Estimates for ideal, clean interfaces

Im-3m Fe(100)/P2<sub>1</sub>2<sub>1</sub>2<sub>1</sub> BaGeO<sub>3</sub>(001) by ML-predicted r2SCAN+rVV10 (remark: this method failed a lab check: work of separation) → work of separation 0.77 J/m²
P-3m1 Ge2As2Te5(0001) on F-43m ZnTe(111)A by ML-predicted r2SCAN+rVV10 → work of separation 0.33 J/m²
Fm-3m HgF2(110) on P42/mnm MnF2(110) by ML-predicted r2SCAN+rVV10 → work of separation 0.83 J/m²
P42/mnm SnO2(100) on I4/mmm Sr2ZnN2(001) by ML-predicted r2SCAN+rVV10 → work of separation 1 J/m²
Pnma Co<sub>2</sub>Si(100)/Pm-3m YbIn(110) by ML-predicted r2SCAN+rVV10 → work of separation 3.32 J/m²
Cmcm ScGe2(010) on P-4m2 AlGaAs2(100) [zincblende (110)] by ML-predicted r2SCAN+rVV10 (remark: this method failed a lab check: work of separation) → work of separation 1.53 J/m²
Pnma ScAlO<sub>3</sub>(100)/Pm-3m KTaO<sub>3</sub>(110) by ML-predicted r2SCAN+rVV10 → work of separation 1.6 J/m²
Fm-3m HoS(100)/Fm-3m NiSi<sub>2</sub>(110) by ML-predicted r2SCAN+rVV10 → work of separation 1.53 J/m²